Estimated by a model fitted to DFT

Task: estimate the ML-estimated HSE06 hybrid DFT result for the fluorine-indium pair (F_i–In_C) in 4H-SiC (space group P63mc).
Answer: E_bind (isolated defects minus complex) for In_C⁰ + F_i⁺¹ ⇌ (In_C–F_i)⁺¹ 1.7 eV

Task: estimate the ML-estimated HSE06 hybrid DFT result for the fluorine-iron pair (F_i–Fe_Al) in alpha-Al2O3 (space group R-3c).
Answer: E_bind (isolated defects minus complex) for Fe_Al⁺¹ + F_i⁺¹ ⇌ (Fe_Al–F_i)⁺² 0.01 eV

Q: What does ML-HSE06 hybrid DFT give for the copper-carbon pair (Cu_W–C_Se) in 2H-WSe2?
A: The E_bind (isolated defects minus complex) for C_Se⁻¹ + Cu_W⁻² ⇌ (C_Se–Cu_W)⁻³ is -0.43 eV.

Q: What does ML-r2SCAN meta-GGA give for N migration by the vacancy mechanism in TiSi2 (space group Fddd) (C54, on Si's site, paired with a vacancy of Si)?
A: The migration barrier is 1.3 eV.

Q: What does ML-predicted r2SCAN meta-GGA give for migration of the C_N–Vac_N pair in orthorhombic Si2N2O (space group Cmc21) (net charge 0)?
A: The migration barrier is 4.51 eV.

Task: estimate the ML-estimated HSE06 hybrid DFT result for the fluorine-selenium pair (F_i–Se_O) in quartz (SiO2) (space group P3221).
Answer: E_bind (isolated defects minus complex) for Se_O⁺² + F_i⁺¹ ⇌ (Se_O–F_i)⁺³ 2.41 eV

Task: estimate the ML-estimated HSE06 hybrid DFT result for the chlorine-phosphorus pair (Cl_i–P_As) in AlAs (remark: shallow levels aren't counted).
Answer: charge-state transition level (-1/+1) referenced to the VBM 1.32 eV

Q: What does ML-predicted HSE06 hybrid DFT give for the barium-silver pair (Ba_Ga–Ag_Ga) in GaN (remark: shallow levels aren't counted)?
A: The charge-state transition level (-2/-1) referenced to the VBM is 1.51 eV.

Task: estimate the ML-HSE06 hybrid DFT result for B on N's site next to Ga on B's site in h-BN (space group P63/mmc) (remark: shallow levels aren't counted).
Answer: charge-state transition level (+1/+2) referenced to the VBM 0.93 eV

Q: What does estimated r2SCAN meta-GGA give for bismuth hopping between interstitial positions in garnet Y3Al5O12 (space group Ia-3d) (net charge +5)?
A: The migration barrier is 2.09 eV.

Q: What does ML-estimated HSE06 hybrid DFT give for the gallium-bromine pair (Ga_Hf–Br_O) in ordered Hf0.5Zr0.5O2 (space group Pc) (ordered alloy structure)?
A: The E_bind (isolated defects minus complex) for Br_O⁺³ + Ga_Hf⁻¹ ⇌ (Br_O–Ga_Hf)⁺² is 1.75 eV.

Q: What does ML-HSE06 hybrid DFT give for the yttrium-magnesium pair (Y_Hf–Mg_Hf) in hafnon (HfSiO4)?
A: The E_bind (isolated defects minus complex) for Mg_Hf⁰ + Y_Hf⁻¹ ⇌ (Mg_Hf–Y_Hf)⁻¹ is 0.26 eV.

Q: What does ML-predicted HSE06 hybrid DFT give for the tungsten-sulfur pair (W_In–S_As) in CuAu-I ordered In0.5Ga0.5As (space group P-4m2) (ordered alloy structure)?
A: The E_bind (isolated defects minus complex) for neutral pair from neutral constituents is 0.09 eV.

Task: estimate the estimated r2SCAN meta-GGA result for Br migration by the interstitial mechanism in HfO2 (space group P21/c) (monoclinic, charge +3).
Answer: migration barrier 2.29 eV

Task: estimate the surrogate HSE06 hybrid DFT result for Si on Sn's site next to interstitial Ni in rutile SnO2 (space group P42/mnm).
Answer: E_bind (isolated defects minus complex) for Si_Sn⁺¹ + Ni_i⁺² ⇌ (Si_Sn–Ni_i)⁺³ 0.44 eV

Q: What does ML-predicted HSE06 hybrid DFT give for the oxygen-sodium pair (O_i–Na_i) in Ge?
A: The E_bind (isolated defects minus complex) for EF at the VBM is 0.37 eV.

Q: What does ML-estimated HSE06 hybrid DFT give for the zinc-phosphorus pair (Zn_La–P_Al) in rhombohedral LaAlO3 (space group R-3c) (remark: shallow levels aren't counted)?
A: The charge-state transition level (-1/+1) referenced to the VBM is 4.47 eV.

Q: What does estimated HSE06 hybrid DFT give for the cobalt-yttrium pair (Co_i–Y_Zn) in ZnSe?
A: The E_bind (isolated defects minus complex) for neutral pair from neutral constituents is 0.25 eV.

Q: What does ML-HSE06 hybrid DFT give for the phosphorus-indium pair (P_O–In_Sn) in α-SnO (space group P4/nmm)?
A: The E_bind (isolated defects minus complex) for neutral pair from neutral constituents is 0.49 eV.

Q: What does estimated HSE06 hybrid DFT give for indium hopping between interstitial positions in β-Si3N4 (space group P63/m) (triply positive)?
A: The migration barrier is 0.15 eV.

Q: What does ML-HSE06 hybrid DFT give for the chlorine-vacancy pair (Cl_i–Vac_Ge) in rutile GeO2 (space group P42/mnm)?
A: The E_bind (isolated defects minus complex) for neutral pair from neutral constituents is 5.53 eV.

Q: What does estimated HSE06 hybrid DFT give for the tungsten-boron pair (W_Zr–B_Zr) in monoclinic ZrO2 (remark: shallow levels aren't counted)?
A: The charge-state transition level (-3/-2) referenced to the VBM is 5.06 eV.

Q: What does ML-predicted HSE06 hybrid DFT give for the yttrium-silicon pair (Y_Al–Si_N) in AlN?
A: The E_bind (isolated defects minus complex) for Si_N⁺² + Y_Al⁰ ⇌ (Si_N–Y_Al)⁺² is 0.85 eV.

Task: estimate the ML-HSE06 hybrid DFT result for Fe migration by the interstitial mechanism in C (space group Fd-3m) (diamond-cubic, charge +1).
Answer: migration barrier 1.29 eV